A fitted model's guesses for real and hypothetical materials.

ML-r2SCAN+rVV10 shifted to the HSE06 gap run on BaBi2S4 [P212121] finished: onset of direct absorption at 10 per μm = 2.69 eV
ML-r2SCAN+rVV10 shifted to the HSE06 gap run on C9H10N4O [P-1] finished: onset of direct absorption at 10 per μm = 4.12 eV
ML-r2SCAN shifted to the HSE06 gap run on HgV2Na2Sb2O10 [R3] finished: onset of direct absorption at 10 per μm = 3.11 eV
ML-r2SCAN shifted to the HSE06 gap run on K2LiAl3F12 [R-3m] finished: onset of direct absorption at 10 per μm = 10.52 eV
ML-r2SCAN+rVV10 shifted to the HSE06 gap run on AgSrTeBr [R-3m] finished: onset of direct absorption at 10 per μm = 3.46 eV
ML-r2SCAN+rVV10 shifted to the HSE06 gap run on HgTeI [C2/m] finished: onset of direct absorption at 10 per μm = 2.25 eV
ML-r2SCAN shifted to the HSE06 gap + spin-orbit coupling run on Sc2Te3 [R-3] finished: onset of direct absorption at 10 per μm = 1.56 eV
ML-r2SCAN shifted to the HSE06 gap run on SbPAu2O8 [P-1] finished: onset of direct absorption at 10 per μm = 3.58 eV